Output of a DFT surrogate for real and hypothetical materials (not first-principles results)

Calculations on Ca3S2I2 (P3) with ML-r2SCAN+rVV10 yield a DOS effective mass md* of the conduction band of 1.64 m0.

Calculations on ScCuCaTe3 (Cmcm) with ML-r2SCAN+rVV10 yield a DOS effective mass md* of the conduction band of 0.98 m0.

With ML-r²SCAN, we obtain for MgBaTeO6 (P312) a DOS effective mass md* of the conduction band of 1.09 m0.

Calculations on Sr18SbAs2P9 (P-1) with ML-r2SCAN+rVV10 yield a DOS effective mass md* of the conduction band of 0.38 m0.

With ML-r²SCAN, we obtain for PaMo2O8Cl (P-3m1) a DOS effective mass md* of the conduction band of 6.9 m0.

With ML-r²SCAN, we obtain for Mo2TaLiO6 (Pca21) a DOS effective mass md* of the conduction band of 6.7 m0.

With ML-r2SCAN+U+rVV10, we obtain for In2VBr4 (Pbam) a DOS effective mass md* of the conduction band of 0.65 m0.

With ML-r2SCAN+rVV10, we obtain for C10H20N2O2 (P-1) a DOS effective mass md* of the conduction band of 6.0 m0.

Calculations on K2CO3 (Pnma) with ML-r²SCAN yield a DOS effective mass md* of the conduction band of 0.60 m0.

Calculations on NiMnH10I2N4 (P1) with ML-r2SCAN+U+rVV10 yield a DOS effective mass md* of the conduction band of 10.3 m0.

With ML-r2SCAN+rVV10, we obtain for C30H22Ga8O2 (P-1) a DOS effective mass md* of the conduction band of 4.6 m0.

Calculations on W4MgBa6O18 (P1) with ML-r2SCAN+U yield a DOS effective mass md* of the conduction band of 5.4 m0.

With ML-r²SCAN, we obtain for RhCsPoO6 (P312) a DOS effective mass md* of the conduction band of 9.8 m0.

Calculations on MgEuH4 (Cmc21) with ML-r²SCAN yield a DOS effective mass md* of the conduction band of 0.98 m0.

With ML-r2SCAN+rVV10, we obtain for Ag2TiCaSe3S (P1) a DOS effective mass md* of the conduction band of 2.22 m0.

Calculations on MnPbKCl5 (C2/c) with ML-r2SCAN+U+rVV10 yield a DOS effective mass md* of the conduction band of 2.8 m0.